{"compound": "amorphous S56Si29Te15", "method": "an ML model of a learned potential", "mass density [g/cc]": 2.27}
{"compound": "hexagonal BNbPt", "space_group": "P-62m", "method": "ML-r2SCAN", "predicted energy band gap [eV]": 0.00}
{"compound": "triclinic HfIr2ReRh3Sc3", "space_group": "P1", "method": "ML-r2SCAN", "rigidity modulus [GPa]": 72}
{"compound": "rhombohedral BiKSn", "space_group": "R3m", "method": "ML-HSE06", "predicted energy band gap [eV]": 0.34}